{"compound": "KSmS2(0001) grown on AlGaAs2(112) [zincblende (110)]", "method": "ML-r2SCAN+rVV10 with HSE06 band edges", "remark": "4f levels left out", "valence offset (film less substrate) [eV]": 1.13}
{"compound": "Ca3Al2N4", "space_group": "C2/c", "system": "Co on Al's site", "method": "ML-HSE06", "remark": "further charges may be stable", "transition level above valence band (0/-1) [eV]": 1.45}
{"compound": "HfTa2N", "space_group": "P4/nmm", "method": "ML-r2SCAN, from the Fermi surface", "mean plasma frequency [eV]": 4.70}
{"compound": "Pd(110)/MoSe2(0001) interface", "method": "ML-r2SCAN+rVV10", "remark": "this method failed a lab check", "work of separation [J/m²]": 1.39}
{"compound": "Y2Sn2As3Pt(101) surface", "space_group": "I4/mmm", "method": "ML-r2SCAN", "surface energy [J/m2]": 0.73}
{"compound": "diantimony tritelluride", "space_group": "C2/m", "method": "ML-GW (G0W0@r2SCAN)", "estimated band gap [eV]": 0.60}
{"compound": "Ni2RhAg2(001) surface", "space_group": "Cmcm", "method": "ML-r2SCAN", "work function [eV]": 4.35}
{"compound": "amorphous Se0.64As0.22Ga0.14", "method": "ML-HSE06", "remark": "a learned potential made the glass", "estimated gap without tail states [eV]": 2.05}
{"compound": "LiCl(100)/CeO2(111) interface", "method": "ML-r2SCAN+rVV10", "remark": "this method failed a lab check", "work of separation [J/m²]": 0.64}
{"compound": "ordered K0.5Rb0.5ZnSb", "space_group": "P1", "system": "Zn-on-Sb antisite (ZnSb)", "method": "ML-HSE06", "remark": "further charges may be stable", "transition level above valence band (+1/0) [eV]": 0.32}
{"compound": "P-3m1 NiTe2(0001) on C2/m SrBi2O4(100)", "method": "ML-r2SCAN+rVV10", "remark": "this method failed a lab check", "work of separation [J/m²]": 0.29}
{"compound": "KF·4H2O", "space_group": "P2_1/c", "method": "ML-r2SCAN+rVV10", "shear modulus [GPa]": 7.5}